Estimated by a model fitted to DFT

α-Al2O3 (space group R-3c), lanthanum substituting for aluminum beside a Be_Al substitution; ML-HSE06 (remark: shallow levels aren't counted); +1/0 level, VBM-referenced 1.2 eV
wurtzite BeO, Ca_Be-V_Be pair; ML-predicted HSE06 (remark: shallow levels aren't counted); ε(+1/0) referenced to the valence band edge 1.21 eV
4H-SiC, C substituting for Si beside Ag replacing a Si atom; ML-HSE06 (remark: shallow levels aren't counted); transition level above valence band (+1/0) 0.17 eV
wurtzite GaN, Te substituting for N in the first coordination shell of the Mg_Ga substitutional defect; estimated HSE06 (remark: shallow levels aren't counted); transition level for +2/+1 relative to the VBM 0.29 eV
HfO2 (space group Pca21), Nb occupying one Hf site next to substitutional Al on the Hf site; surrogate HSE06 (remark: shallow levels aren't counted); -5/-6 level, VBM-referenced 6.03 eV
crystalline InGaZnO4, with Ga and Zn ordered in rows, nearest-neighbor pair of interstitial O and an extra, interstitial Mn atom; ML-predicted HSE06 (remark: shallow levels aren't counted); +4/+3 charge-state transition energy above the VBM 0.1 eV
beta-Ga2O3 (space group C2/m), complex of Ag on the Ga sublattice and a vacancy on the Ga sublattice at nearest-neighbour separation; estimated HSE06 (remark: shallow levels aren't counted); position of the -1/-2 level above the VBM 2.33 eV
HfSiO4 (space group I41/amd), nearest-neighbour pair of N at an interstitial site and the Cu_Si substitutional defect; ML-predicted HSE06 (remark: shallow levels aren't counted); ε(0/-1) referenced to the valence band edge 2.75 eV
anatase TiO2, nearest-neighbour configuration of the C-on-Ti substitution and C on the O sublattice; ML-predicted HSE06 (remark: shallow levels aren't counted); +2/+1 charge-state transition energy above the VBM 3.42 eV
diamond cubic Si (space group Fd-3m), nearest-neighbour pair of Cl at a site normally held by Si and a single Ga atom replacing Si; ML-HSE06 (remark: shallow levels aren't counted); +1/0 charge-state transition energy above the VBM 0.91 eV
alpha-quartz SiO2, C on Si's site next to Sr on Si's site; surrogate HSE06 (remark: shallow levels aren't counted); position of the +1/0 level above the VBM 1.37 eV
zinc-blende GaP, nearest-neighbour pair of the Mn-on-Ga substitution and Te substituting for P; estimated HSE06 (remark: shallow levels aren't counted); ε(0/-1) referenced to the valence band edge 1.76 eV
monoclinic ZrO2 (space group P21/c), Ba_Zr-Mn_i complex; estimated HSE06 (remark: shallow levels aren't counted); ε(+4/+3) − E_V 0.57 eV
bulk 2H-WSe2, Ag substituting for W with one C atom in place of a host Se atom as its nearest neighbour; ML-predicted HSE06 (remark: shallow levels aren't counted); transition level above valence band (+1/0) 0.06 eV
cubic diamond (C), Bi in place of one C atom paired with substitutional Sc on the C sublattice; ML-predicted HSE06 (remark: shallow levels aren't counted); transition level above valence band (-1/-2) 4.99 eV
rutile GeO2, substitutional Nb on the Ge site and the Ge vacancy on neighbouring sites; ML-HSE06 (remark: shallow levels aren't counted); transition level above valence band (-2/-3) 1.75 eV
zinc-blende InP, Sb on the In sublattice in the first coordination shell of Cd substituting for In; ML-predicted HSE06 (remark: shallow levels aren't counted); thermodynamic charge transition level (+1/0) from the valence band 1.11 eV
zincite (ZnO), first-neighbour pair formed by one Si atom in place of a host Zn atom and the Ti_Zn substitutional defect; estimated HSE06 (remark: shallow levels aren't counted); thermodynamic charge transition level (+4/+3) from the valence band 1.51 eV
hexagonal La2O3, Ge_La-S_O pair; estimated HSE06 (remark: shallow levels aren't counted); E(+3/+1) − E_VBM 1.87 eV
hexagonal BN, Cu_B substitution next to interstitial iron; ML-HSE06 (remark: shallow levels aren't counted); energy of the +1/0 transition above the valence band top 1.48 eV
In0.5Ga0.5As, with In and Ga in alternate (001) planes (the real alloy is mostly random), nearest-neighbor pair of potassium at a gallium site and iron in place of one gallium atom; estimated HSE06 (remark: shallow levels aren't counted); transition level above valence band (-1/-2) 0.51 eV
MgO (space group Fm-3m), Mn-on-Mg substitution as a nearest neighbour of Se occupying one O site; estimated HSE06 (remark: shallow levels aren't counted); transition level above valence band (0/-1) 5.55 eV
cubic Sc2O3, B in place of one Sc atom paired with a Sc vacancy; estimated HSE06 (remark: shallow levels aren't counted); energy of the +1/0 transition above the valence band top 1.08 eV
fluorite CeO2, F on O's site next to a vacancy of Ce; ML-predicted HSE06 (remark: shallow levels aren't counted); transition level above valence band (0/-1) 1.29 eV
SiGe, ordered as zinc blende (the real alloy is random), C_Ge-Si_i complex; estimated HSE06 (remark: shallow levels aren't counted); E(+2/+1) − E_VBM 0.39 eV
bixbyite In2O3, nearest-neighbour configuration of Se occupying one O site and Sn occupying one In site; ML-HSE06 (remark: shallow levels aren't counted); energy of the +5/+3 transition above the valence band top 0.4 eV
β-Si3N4, B atom occupying a Si site next to C substituting for N; ML-HSE06 (remark: shallow levels aren't counted); location of ε(+2/+1) above the valence band edge 0.11 eV
HfZrO4 (space group Pc), Ca_Hf substitutional defect with a single C atom replacing O as its nearest neighbour, an ordered alloy; estimated HSE06 (remark: shallow levels aren't counted); energy of the +2/0 transition above the valence band top 3.25 eV
cubic BAs (space group F-43m), Hf_B substitutional defect with Sr on the B sublattice as its nearest neighbour; surrogate HSE06 (remark: shallow levels aren't counted); energy of the +2/+1 transition above the valence band top 0.27 eV
wurtzite AlN, Fe on Al's site next to Fe on Al's site; ML-predicted HSE06 (remark: shallow levels aren't counted); thermodynamic charge transition level (+1/0) from the valence band 0.33 eV
Cu2O (space group Pn-3m), N at a site normally held by O adjacent to Al at a site normally held by Cu; ML-estimated HSE06 (remark: shallow levels aren't counted); E(+1/-1) − E_VBM 1.9 eV